In place of calculations or measurements, all entries below give a machine-learned model's estimate of what the named method would yield. Some random noise has been added.

Modelling the nearest-neighbour pair of the Re-on-Si substitution and a single C interstitial in β-Si3N4 (remark: all defects neutral) with ML-estimated HSE06, one finds that the pair binding energy is 4.1 eV.
ML-estimated HSE06 | the nearest-neighbour pair of the C-on-W substitution and a single Fe adatom in monolayer WS2 | pair binding energy (neutral charge states, negative if unbound) | about 5.2 eV
In the case of substitutional Re paired with Cd occupying one Si site at nearest-neighbour distance in silicon, the pair stabilization energy (energy saved by combining two neutral defects into a neutral complex) from ML-estimated HSE06 is -0.21 eV.
ML-estimated HSE06 puts the incremental interstitial binding energy for an extra Mn atom between lattice sites attached to a vacant site bordered by four C in substitutional positions in Ge (Fd-3m) (remark: all defects neutral) at about 3.4 eV.
For a defect pair in InGaZnO4 (P2/m) with an extra O atom between lattice sites next to a single Re atom replacing In, the binding energy (drop in energy from two distant neutral defects to one neutral pair) at the ML-estimated HSE06 level of theory is 0.7 eV.
According to ML-estimated r2SCAN+rVV10, the film-substrate work of separation (including relaxation, with the impurity remaining on the surface where it is more stable) for the W(110)-on-Fe2P-type Pd2Si(11-21) interface carrying B impurities at 1.9e14 cm⁻² (remark: this method has passed no lab check, and failed one on pairs that react) equals about 4.13 J/m².
